AgNb4Te2Se6 (100) (space group C2/m, #12)
functional: ML-r²SCAN+D4
E_vac − EF: 4.83 eV

La10Mo5O21 (001) (space group C2/m, #12)
functional: ML-r²SCAN
E_vac − EF: 2.57 eV